1. Y3BiRu4O14 (P1): ML-DFT (r2SCAN) effective mass of electrons 2.35 m_e
2. orthorhombic KMnYSe3 (Cmcm, No. 63): ML-DFT (r2SCAN) effective mass of electrons 2.49 m_e
3. AgAuCl6 (C2/m): ML-r2SCAN+rVV10 effective mass of electrons 1.12 m_e
4. monoclinic Na2PaS3 (C2/m, No. 12): ML-r2SCAN+rVV10 effective mass of electrons 7.8 m_e
5. rhombohedral ordered Cd0.5Zn0.5S (R32, No. 155): ML-r2SCAN+rVV10 effective mass of electrons 0.219 m_e
6. orthorhombic CsZnScTe3 (Cmcm, No. 63): ML-r2SCAN+rVV10 effective mass of electrons 0.75 m_e
7. triclinic C16H15N3O2S (P-1, No. 2): ML-r2SCAN+rVV10 effective mass of electrons 7.0 m_e
8. tetragonal CeCr3(BO3)4 (P4/mmm, No. 123): ML-r2SCAN+U effective mass of electrons 6.9 m_e
9. orthorhombic Sc2ZrS5 (Pnma, No. 62): ML-DFT (r2SCAN) effective mass of electrons 1.13 m_e
10. monoclinic Rb2TcI2Br4 (C2/m, No. 12): ML-r2SCAN+rVV10 effective mass of electrons 3.7 m_e
11. Rb2TlF3 (C2/m): ML-DFT (r2SCAN) effective mass of electrons 0.77 m_e
12. TiV2WSb4O20 (P2): ML-r2SCAN+rVV10 effective mass of electrons 1.84 m_e
13. Mg5H24C10S3N3 (C2/c): ML-r2SCAN+rVV10 effective mass of electrons 2.63 m_e
14. monoclinic Ra2Ag5LaS6 (C2/m, No. 12): ML-DFT (r2SCAN) effective mass of electrons 0.52 m_e
15. Ca2HgO2Cl2 (C2/m): ML-DFT (r2SCAN) effective mass of electrons 0.66 m_e
16. tetragonal BaZnS2 (P4/nmm, No. 129): ML-r2SCAN+rVV10 effective mass of electrons 0.34 m_e
17. orthorhombic Ca3Al2P4 (Pnnm, No. 58): ML-r2SCAN+rVV10 effective mass of electrons 0.41 m_e
18. monoclinic Li5IrO4 (C2/m, No. 12): ML-DFT (r2SCAN) effective mass of electrons 6.5 m_e
19. rhombohedral indium monosulfide (InS) (R3m, No. 160): ML-r2SCAN+rVV10 effective mass of electrons 0.195 m_e
20. rhombohedral SrIn2SnCl6 (R3, No. 146): ML-r2SCAN+rVV10, without spin-orbit coupling effective mass of electrons 1.17 m_e
21. rhombohedral Bi2MgSiO6 (R3, No. 146): ML-DFT (r2SCAN) effective mass of electrons 0.61 m_e
22. trigonal SrAg2MgV2O8 (P-3, No. 147): ML-DFT (r2SCAN) effective mass of electrons 4.1 m_e
23. SmLaMnRuO6 (Pc): ML-r2SCAN+U effective mass of electrons 6.8 m_e
24. triclinic Sr2WO5 (P1, No. 1): ML-DFT (r2SCAN) effective mass of electrons 4.0 m_e